About these data: all values are estimated by a machine-learned model of the named method and are neither calculated nor measured. Some random noise has been added.

The ML-estimated HSE06 data give the binding energy (positive if they attract) (between neutral defects) for the vacancy–Si complex (V(Te)–Si(Zn)) in TeZn (F-43m, No. 216) as 1.3 eV.
For the segregation energy (final minus initial energy as the dopant leaves the semiconductor interior for the best interface site) of the Yb/SiGe(110) heterointerface hosting interstitial zirconium (remark: an idealized interface), ML-estimated r2SCAN yields -1.4 eV.
At the ML-estimated HSE06 level, the binding energy E_b for neutral pair from neutral constituents (energy cost of separating the pair) for the complex formed by substitutional F and an interstitial Cu atom in diamond cubic silicon is about 2.80 eV.
The pair binding energy (neutral defects, isolated defects minus complex) obtained with ML-estimated HSE06 for Co on Ti's site next to interstitial Pt in rutile TiO2 (P42/mnm) is 3.4 eV.
System: a tellurium-on-oxygen substitution neighboring an antimony-on-oxygen substitution in C-type Y<sub>2</sub>O<sub>3</sub>; functional: ML-estimated HSE06; binding energy (positive if they attract) (between neutral defects): 0.64 eV.
